Surrogate-model predictions

estimated r2SCAN+rVV10 predicts that Al3Sc(111) on top of V-terminated V3Si(111) (remark: this method has passed no lab check, and failed one on pairs that react) has an ideal work of separation (W_sep) of 3.2 J/m2.
estimated r2SCAN+rVV10 gives I4/mcm Zr2Si(001) covered by P41212 Ti5Si4(001) a separation work of 3.92 J/m2.
estimated r2SCAN+rVV10 predicts that Fm-3m Cu(110) covered by Fm-3m ThN(111) has a separation work of 2.99 J/m2.
estimated r2SCAN+rVV10 gives Cmcm HfGe2(010) covered by R-3m Sb(0001) a separation work of 1.13 J/m2.
estimated r2SCAN+rVV10 predicts that P4/nmm PrOCl(001) covered by Fm-3m PbF2(110) has a separation work of 0.44 J/m2.
estimated r2SCAN+rVV10 gives Fm-3m Xe(110) covered by R-3c LaAlO3(11-20) a separation work of 0.24 J/m2.
estimated r2SCAN+rVV10 predicts that P42/mnm Ti2N(111) covered by Pnma PtGe(001) has a separation work of 3.17 J/m2.
estimated r2SCAN+rVV10 gives Fm-3m LiBr(100) covered by I-42d CdSnAs2(100) a separation work of 0.19 J/m2.
estimated r2SCAN+rVV10 predicts that Fm-3m RbI(110) on R-3m Sb2Te3(0001) has a separation work of 0.2 J/m2.
estimated r2SCAN+rVV10 predicts that Fm-3m Co(111) on Pm-3m Ba3SnO(111) has a separation work of 2.15 J/m2.
estimated r2SCAN+rVV10 gives Pnnm In4Se3(010) covered by Pm-3m ThRh3(100) (remark: this method failed a lab check: work of separation) a separation work of 2.37 J/m2.
estimated r2SCAN+rVV10 predicts that P-3m1 HfS2(0001) covered by Im-3m Ta(100) (remark: this method failed a lab check: work of separation) has a separation work of 2.11 J/m2.
estimated r2SCAN+rVV10 predicts that P-3m1 BaMg2P2(0001) covered by Pmmn Ag3Sn(100) (remark: this method failed a lab check: work of separation) has a separation work of 0.97 J/m2.
estimated r2SCAN+rVV10 predicts that I4/mcm TlInTe2(110) covered by Pm-3m Ca3PN(110) has a separation work of 0.85 J/m2.
estimated r2SCAN+rVV10 gives P63/mmc SrIn2P2(0001) covered by P6422 TaSi2(0001) (remark: this method failed a lab check: work of separation) a separation work of 2.13 J/m2.
estimated r2SCAN+rVV10 gives P4/mmm NbRu(110) covered by P-3m1 Sb2Te(0001) a separation work of 2.13 J/m2.